# Predictions of a model fitted to DFT for known or invented materials (not simulated directly)

At the ML-HSE06 with spin–orbit coupling level, GaAs1−xSbx (x = 0.8125)/In0.125Al0.75Ga0.125As0.6875Sb0.3125, coherently strained to (001)-oriented In0.4375Ga0.5625Sb (remark: this method failed a lab check) shows a band offset VBM(GaAs0.1875Sb0.8125) − VBM(In0.125Al0.75Ga0.125As0.6875Sb0.3125) of 0.42 eV.
According to ML-HSE06 with spin–orbit coupling, Si1−xGex (x = 0.875)/Ge, coherently strained to (001)-oriented Si0.5Ge0.5 (remark: this method failed a lab check) has a band offset VBM(Si0.125Ge0.875) − VBM(Ge) of -0.13 eV.
At the ML-HSE06 with spin–orbit coupling level, InxGa1−xN (x = 0.3125)/Mg0.375Cd0.125Zn0.5O, coherently strained to (0001)-oriented Cd0.1875Zn0.8125O (remark: this method failed a lab check) shows a band offset VBM(In0.3125Ga0.6875N) − VBM(Mg0.375Cd0.125Zn0.5O) of 0.50 eV.
At the ML-HSE06 with spin–orbit coupling level, In0.125Al0.875As0.75P0.25/In0.25Al0.25Ga0.5P0.5625Sb0.4375, coherently strained to (001)-oriented GaAs (remark: this method failed a lab check) shows a band offset VBM(In0.125Al0.875As0.75P0.25) − VBM(In0.25Al0.25Ga0.5P0.5625Sb0.4375) of -0.91 eV.
At the ML-HSE06 with spin–orbit coupling level, GaAs1−xPx (x = 0.6875)/AlxGa1−xP (x = 0.1875), coherently strained to (001)-oriented GaAs (remark: this method failed a lab check) shows a band offset VBM(GaAs0.3125P0.6875) − VBM(Al0.1875Ga0.8125P) of 0.21 eV.
According to ML-HSE06 with spin–orbit coupling, Si0.09375Ge0.875Sn0.03125/ZnSe1−xTex (x = 0.5625), coherently strained to (110)-oriented Ge (remark: this method failed a lab check) has a band offset VBM(Si0.09375Ge0.875Sn0.03125) − VBM(ZnSe0.4375Te0.5625) of 0.76 eV.
At the ML-HSE06 with spin–orbit coupling level, ZnO/AlxGa1−xN (x = 0.25), coherently strained to (0001)-oriented In0.1875Ga0.8125N (remark: this method failed a lab check) shows a band offset VBM(ZnO) − VBM(Al0.25Ga0.75N) of 0.11 eV.
According to ML-HSE06 with spin–orbit coupling, HgxCd1−xS (x = 0.0625)/In0.5625Al0.4375As0.5P0.5, coherently strained to (001)-oriented InP (remark: this method failed a lab check) has a band offset VBM(Hg0.0625Cd0.9375S) − VBM(In0.5625Al0.4375As0.5P0.5) of -0.94 eV.
At the ML-HSE06 with spin–orbit coupling level, InxGa1−xAs (x = 0.125)/InP, coherently strained to (001)-oriented GaAs0.5P0.5 (remark: this method failed a lab check) shows a band offset VBM(In0.125Ga0.875As) − VBM(InP) of 0.37 eV.
At the ML-HSE06 with spin–orbit coupling level, Al0.1875Ga0.8125P0.875Sb0.125/GaP on Al0.6875Ga0.3125P(001) (remark: this method failed a lab check) shows a band offset VBM(Al0.1875Ga0.8125P0.875Sb0.125) − VBM(GaP) of 0.33 eV.
According to ML-HSE06 with spin–orbit coupling, GaP/Al0.4375Ga0.5625As0.25Sb0.75 on InP(001) (remark: this method failed a lab check) has a band offset VBM(GaP) − VBM(Al0.4375Ga0.5625As0.25Sb0.75) of -0.51 eV.
At the ML-HSE06 with spin–orbit coupling level, InxGa1−xAs (x = 0.375)/Al0.5Ga0.5As0.3125Sb0.6875, coherently strained to (001)-oriented GaAs0.1875Sb0.8125 (remark: this method failed a lab check) shows a band offset VBM(In0.375Ga0.625As) − VBM(Al0.5Ga0.5As0.3125Sb0.6875) of -0.10 eV.
According to ML-HSE06 with spin–orbit coupling, Hg0.625Cd0.375S/Ge on Si0.21875Ge0.78125(001) (remark: this method failed a lab check) has a band offset VBM(Hg0.625Cd0.375S) − VBM(Ge) of -1.13 eV.
At the ML-HSE06 with spin–orbit coupling level, InxGa1−xAs (x = 0.5)/In0.6875Al0.3125As0.875Sb0.125, coherently strained to (001)-oriented InP (remark: this method failed a lab check) shows a band offset VBM(In0.5Ga0.5As) − VBM(In0.6875Al0.3125As0.875Sb0.125) of -0.09 eV.
At the ML-HSE06 with spin–orbit coupling level, In0.5Ga0.5As0.9375Sb0.0625/GaAs1−xSbx (x = 0.9375), coherently strained to (001)-oriented GaSb (remark: this method failed a lab check) shows a band offset VBM(In0.5Ga0.5As0.9375Sb0.0625) − VBM(GaAs0.0625Sb0.9375) of -0.33 eV.
According to ML-HSE06 with spin–orbit coupling, AlxGa1−xN (x = 0.625)/InxGa1−xN (x = 0.125), coherently strained to (10−10)-oriented Al0.1875Ga0.8125N (remark: this method failed a lab check) has a band offset VBM(Al0.625Ga0.375N) − VBM(In0.125Ga0.875N) of -0.58 eV.
According to ML-HSE06 with spin–orbit coupling, InAs/Al0.1875Ga0.8125As0.125Sb0.875 on InP(110) (remark: this method failed a lab check) has a band offset VBM(InAs) − VBM(Al0.1875Ga0.8125As0.125Sb0.875) of -0.51 eV.
According to ML-HSE06 with spin–orbit coupling, In0.5Ga0.5As0.9375Sb0.0625/HgxZn1−xSe (x = 0.5625), coherently strained to (001)-oriented Si (remark: this method failed a lab check) has a band offset VBM(In0.5Ga0.5As0.9375Sb0.0625) − VBM(Hg0.5625Zn0.4375Se) of 0.54 eV.
At the ML-HSE06 with spin–orbit coupling level, GaAs1−xPx (x = 0.125)/InxGa1−xP (x = 0.375), coherently strained to (110)-oriented GaAs (remark: this method failed a lab check) shows a band offset VBM(GaAs0.875P0.125) − VBM(In0.375Ga0.625P) of 0.40 eV.
At the ML-HSE06 with spin–orbit coupling level, Ge/InxGa1−xP (x = 0.4375), coherently strained to (001)-oriented GaAs0.4375P0.5625 (remark: this method failed a lab check) shows a band offset VBM(Ge) − VBM(In0.4375Ga0.5625P) of 1.06 eV.
According to ML-HSE06 with spin–orbit coupling, In0.375Al0.5Ga0.125P/GaSb, coherently strained to (001)-oriented AlAs0.25Sb0.75 (remark: this method failed a lab check) has a band offset VBM(In0.375Al0.5Ga0.125P) − VBM(GaSb) of -0.99 eV.
At the ML-HSE06 with spin–orbit coupling level, InxAl1−xP (x = 0.5625)/AlP1−xSbx (x = 0.0625), coherently strained to (001)-oriented Ge (remark: this method failed a lab check) shows a band offset VBM(In0.5625Al0.4375P) − VBM(AlP0.9375Sb0.0625) of -0.11 eV.
According to ML-HSE06 with spin–orbit coupling, MgS1−xSex (x = 0.1875)/InxGa1−xP (x = 0.25), coherently strained to (001)-oriented InP (remark: this method failed a lab check) has a band offset VBM(MgS0.8125Se0.1875) − VBM(In0.25Ga0.75P) of -1.81 eV.
At the ML-HSE06 with spin–orbit coupling level, In0.6875Al0.3125As0.6875P0.3125/GaAs, coherently strained to (001)-oriented AlAs0.6875Sb0.3125 (remark: this method failed a lab check) shows a band offset VBM(In0.6875Al0.3125As0.6875P0.3125) − VBM(GaAs) of -0.35 eV.
According to ML-HSE06 with spin–orbit coupling, MgSe/AlP1−xSbx (x = 0.625), coherently strained to (001)-oriented InAs (remark: this method failed a lab check) has a band offset VBM(MgSe) − VBM(AlP0.375Sb0.625) of -1.93 eV.
According to ML-HSE06 with spin–orbit coupling, GaSb/GaAs1−xSbx (x = 0.8125), coherently strained to (110)-oriented InP (remark: this method failed a lab check) has a band offset VBM(GaSb) − VBM(GaAs0.1875Sb0.8125) of 0.17 eV.
At the ML-HSE06 with spin–orbit coupling level, ZnS1−xSex (x = 0.5625)/AlxGa1−xSb (x = 0.8125), coherently strained to (110)-oriented InP (remark: this method failed a lab check) shows a band offset VBM(ZnS0.4375Se0.5625) − VBM(Al0.8125Ga0.1875Sb) of -1.55 eV.
According to ML-HSE06 with spin–orbit coupling, InxGa1−xSb (x = 0.1875)/In0.25Al0.75As0.375Sb0.625, coherently strained to (001)-oriented InP (remark: this method failed a lab check) has a band offset VBM(In0.1875Ga0.8125Sb) − VBM(In0.25Al0.75As0.375Sb0.625) of 0.65 eV.
According to ML-HSE06 with spin–orbit coupling, InxAl1−xAs (x = 0.0625)/CdxMg1−xSe (x = 0.0625), coherently strained to (001)-oriented AlP (remark: this method failed a lab check) has a band offset VBM(In0.0625Al0.9375As) − VBM(Cd0.0625Mg0.9375Se) of 1.33 eV.
At the ML-HSE06 with spin–orbit coupling level, In0.3125Al0.6875As0.4375Sb0.5625/GaSb, coherently strained to (001)-oriented InP (remark: this method failed a lab check) shows a band offset VBM(In0.3125Al0.6875As0.4375Sb0.5625) − VBM(GaSb) of -0.59 eV.
At the ML-HSE06 with spin–orbit coupling level, Ge/AlxGa1−xAs (x = 0.4375), coherently strained to (110)-oriented AlAs0.8125P0.1875 (remark: this method failed a lab check) shows a band offset VBM(Ge) − VBM(Al0.4375Ga0.5625As) of 0.90 eV.
At the ML-HSE06 with spin–orbit coupling level, Al0.375Ga0.625As0.5625Sb0.4375/In0.5625Al0.4375As on InP(001) (remark: this method failed a lab check) shows a band offset VBM(Al0.375Ga0.625As0.5625Sb0.4375) − VBM(In0.5625Al0.4375As) of 0.44 eV.